Estimated by a model fitted to DFT

P63mc BeO (0001)A grown on R-3m Ba3P2O8 (0001)
functional: ML-r2SCAN+rVV10
work of separation: 1.77 J m-2

P3121 IrGe4 (0001) grown on C2/m Ni3Sn4 (100)
functional: ML-r2SCAN+rVV10
work of separation: 2.63 J m-2

Pnma Sr2Sn (001) grown on Pnma SrCaSi (100)
functional: ML-r2SCAN+rVV10
work of separation: 0.87 J m-2

Pnnm RuAs2 (010) grown on Fm-3m ZrO2 (111)
functional: ML-r2SCAN+rVV10
work of separation: 0.8 J m-2

Pnma Ni3B (011) grown on Immm Sr2PdO3 (001)
functional: ML-r2SCAN+rVV10
remark: this method failed a lab check: work of separation
work of separation: 1.8 J m-2

R3m NiS(10-11) on Fm-3m Al(111)
functional: ML-r2SCAN+rVV10
work of separation: 1.95 J m-2

P4/nmm Ta2Se (001) grown on P63/m Nb3Se4 (10-10)
functional: ML-r2SCAN+rVV10
work of separation: 0.98 J m-2

P42/mnm IrO2(110) on I4/mcm Zr2Ni(101)
functional: ML-r2SCAN+rVV10
work of separation: 5.74 J m-2